Surrogate-model predictions

{"compound": "diamond cubic Si", "space_group": "Fd-3m", "system": "nearest-neighbor pair of interstitial Si and interstitial Mn", "method": "estimated HSE06", "remark": "shallow levels aren't counted", "thermodynamic charge transition level (0/-1) from the valence band [eV]": 1.13}
{"compound": "Hf0.5Zr0.5O2 in hafnia's polar orthorhombic form, with Hf and Zr in alternate (001) planes", "system": "germanium at a zirconium site next to a magnesium atom occupying a hafnium site", "method": "surrogate HSE06", "remark": "shallow levels aren't counted", "(-2/-4) level measured from the valence band maximum [eV]": 4.46}